According to ML-r²SCAN, tetragonal Zr3Ag2 (I4/mmm) has an absorptive part of the interband relative permittivity at 0.75 eV of 44. According to ML-r²SCAN, NbFe4As2 (P42/mnm) has an absorptive part of the interband relative permittivity at 0.75 eV of 49. At the ML-r²SCAN level, rhombohedral NaTi21Ge7C6 (R3m) shows an absorptive part of the interband relative permittivity at 0.75 eV of 36. According to ML-r²SCAN, HfAg2Si3 (P6/mmm) has an absorptive part of the interband relative permittivity at 0.75 eV of 44.